Machine-learning estimates for real and hypothetical materials (not simulated directly).

crystal	method	remark	estimated Tauc gap [eV]
amorphous scandium oxynitride (ScO0.673N0.551)	ML-r²SCAN with HSE06's shift	a learned potential made the glass; this method failed a lab check	3.28
amorphous Al0.43Zr0.3Si0.27Ox	ML-r²SCAN with HSE06's shift	a learned potential made the glass; this method failed a lab check	5.59
amorphous Ga–Sb–Te (33 at.% Ga, 17 at.% Sb and 50 at.% Te)	ML-r²SCAN with HSE06's shift	a learned potential made the glass; this method failed a lab check	0.80
amorphous Mg34Al35Hf31 oxide	ML-r²SCAN with HSE06's shift	a learned potential made the glass; this method failed a lab check	5.69
amorphous Si0.57Li0.3B0.13Ox	ML-r²SCAN with HSE06's shift	a learned potential made the glass; this method failed a lab check	7.04
amorphous Ge–Si–Sb–Se (33 at.% Ge, 25 at.% Si, 6 at.% Sb and 36 at.% Se)	ML-r²SCAN with HSE06's shift	a learned potential made the glass; this method failed a lab check	0.91
amorphous Mg0.46Hf0.43Bi0.11Ox	ML-r²SCAN with HSE06's shift	a learned potential made the glass; this method failed a lab check	4.45
amorphous Si0.56Ta0.28Ti0.16Ox	ML-r²SCAN with HSE06's shift	a learned potential made the glass; this method failed a lab check	4.74
amorphous In–Sn–Te (27 at.% In, 15 at.% Sn and 58 at.% Te)	ML-r²SCAN with HSE06's shift	a learned potential made the glass; this method failed a lab check	0.65
amorphous silicon hafnium boron oxynitride (Si0.67Hf0.18B0.15O0.558N0.911)	ML-r²SCAN with HSE06's shift	a learned potential made the glass; this method failed a lab check	4.00
amorphous hafnium silicon indium oxynitride (Hf0.85Si0.08In0.07O1.218N0.498)	ML-r²SCAN with HSE06's shift	a learned potential made the glass; this method failed a lab check	3.67
amorphous In–Ge–Se (12 at.% In, 27 at.% Ge and 61 at.% Se)	ML-r²SCAN with HSE06's shift	a learned potential made the glass; this method failed a lab check	1.38
amorphous Al0.53Hf0.36La0.11Ox	ML-r²SCAN with HSE06's shift	a learned potential made the glass; this method failed a lab check	5.87
amorphous silicon calcium oxynitride (Si0.94Ca0.06O0.384N1.038)	ML-r²SCAN with HSE06's shift	a learned potential made the glass; this method failed a lab check	4.80
amorphous Ti–Ga–Si (70 at.% Ti, 19 at.% Ga and 11 at.% Si)	ML-r²SCAN with HSE06's shift	a learned potential made the glass; this method failed a lab check	2.89
amorphous Sb22Ge11Te44S23	ML-r²SCAN with HSE06's shift	a learned potential made the glass; this method failed a lab check	0.87
amorphous Pd60Co40 oxynitride with 28% N	ML-r²SCAN with HSE06's shift	a learned potential made the glass; this method failed a lab check	2.83
amorphous Al53Hf20Sr15La12 oxide	ML-r²SCAN with HSE06's shift	a learned potential made the glass; this method failed a lab check	5.83
amorphous Y–Te–Se (28 at.% Y, 60 at.% Te and 12 at.% Se)	ML-r²SCAN with HSE06's shift	a learned potential made the glass; this method failed a lab check	1.25
amorphous Mg58Al28Sb14 oxide	ML-r²SCAN with HSE06's shift	a learned potential made the glass; this method failed a lab check	4.00
amorphous Ta0.63Si0.37Ox	ML-r²SCAN with HSE06's shift	a learned potential made the glass; this method failed a lab check	4.95
amorphous In–Se (26 at.% In and 74 at.% Se)	ML-r²SCAN with HSE06's shift	a learned potential made the glass; this method failed a lab check	1.30
amorphous Si<sub>27</sub>P<sub>8.1</sub>O<sub>46.1</sub>N<sub>18.8</sub>	ML-r²SCAN with HSE06's shift	a learned potential made the glass; this method failed a lab check	5.65
amorphous AlGeOx (Al:Ge = 89:11)	ML-r²SCAN with HSE06's shift	a learned potential made the glass; this method failed a lab check	4.99
amorphous Te53Si26Zn12Zr9 oxide	ML-r²SCAN with HSE06's shift	a learned potential made the glass; this method failed a lab check	3.86
amorphous Al0.44Mg0.37Si0.19Ox	ML-r²SCAN with HSE06's shift	a learned potential made the glass; this method failed a lab check	5.38
amorphous Si14W2Se84	ML-r²SCAN with HSE06's shift	a learned potential made the glass; this method failed a lab check	1.58
amorphous Ge–Se–S (34 at.% Ge, 58 at.% Se and 8 at.% S)	ML-r²SCAN with HSE06's shift	a learned potential made the glass; this method failed a lab check	1.56
amorphous Zr0.55Sr0.45Ox	ML-r²SCAN with HSE06's shift	a learned potential made the glass; this method failed a lab check	5.24
amorphous aluminum oxynitride (AlO0.614N0.59)	ML-r²SCAN with HSE06's shift	a learned potential made the glass; this method failed a lab check	4.13
amorphous Hf–Te (39 at.% Hf and 61 at.% Te)	ML-r²SCAN with HSE06's shift	a learned potential made the glass; this method failed a lab check	1.72
amorphous Zn68Ag32 oxide	ML-r²SCAN with HSE06's shift	a learned potential made the glass; this method failed a lab check	1.87